Machine-learning estimates for possibly hypothetical materials (not first-principles results).

CoSi2 (111)/monolayer arsenene junction; ML-r2SCAN+rVV10 with HSE06 band edges (remark: this method failed a lab check); n-type Schottky barrier 0.83 eV
Cr (100)/monolayer PbI2 junction; ML-r2SCAN+rVV10 with HSE06 band edges (remark: this method failed a lab check); n-type Schottky barrier 1.20 eV
ZrC (100)/monolayer BiOBr junction; ML-r2SCAN+rVV10 with HSE06 band edges (remark: this method failed a lab check); n-type Schottky barrier -0.47 eV
RuO2 (110)/monolayer MoSi2N4 junction; ML-r2SCAN+rVV10 with HSE06 band edges (remark: this method failed a lab check); n-type Schottky barrier 1.49 eV
TaC (100)/monolayer arsenene junction; ML-r2SCAN+rVV10 with HSE06 band edges (remark: this method failed a lab check); n-type Schottky barrier 0.29 eV
monolayer ZrNCl on Td-WTe2; ML-r2SCAN+rVV10 with HSE06 band edges (remark: this method failed a lab check); n-type Schottky barrier 0.21 eV
HfSiS/monolayer InSe junction; ML-r2SCAN+rVV10 with HSE06 band edges (remark: this method failed a lab check); n-type Schottky barrier 0.63 eV
Mo (110)/monolayer InSe junction; ML-r2SCAN+rVV10 with HSE06 band edges (remark: this method failed a lab check); n-type Schottky barrier 1.00 eV